Estimates for ideal, clean interfaces

ML-estimated r2SCAN+rVV10 gives orthorhombic Ca₂Si(011) on a pyrochlore Ca₂Nb₂O₇(110) substrate a work of separation per unit area of 1.24 J m⁻².
ML-estimated r2SCAN+rVV10 predicts that R-3m Ba2PCl(10-14) on F-43m AgI(100) has a work of separation per unit area of 0.72 J m⁻².
ML-estimated r2SCAN+rVV10 gives orthorhombic PtGe₂(101) on a B2 TbMg(111) substrate a work of separation per unit area of 2.79 J m⁻².
ML-estimated r2SCAN+rVV10 gives orthorhombic Cr₃C₂(001) on a L10 MnPt(110) substrate a work of separation per unit area of 4.23 J m⁻².
ML-estimated r2SCAN+rVV10 predicts that rhombohedral KErS₂(101̄4) on a cubic Rb₂Se(110) substrate has a work of separation per unit area of 0.39 J m⁻².
ML-estimated r2SCAN+rVV10 predicts that hexagonal Ti(101̄0) on a hcp Lu(101̄1) substrate has a work of separation per unit area of 3.22 J m⁻².
ML-estimated r2SCAN+rVV10 predicts that orthorhombic ZrPtGe(001) on a fcc Cu(100) substrate has a work of separation per unit area of 3.32 J m⁻².
ML-estimated r2SCAN+rVV10 gives TaN(101̄0) [P6̄2m] on a L12 ThRh₃(111) substrate a work of separation per unit area of 4.81 J m⁻².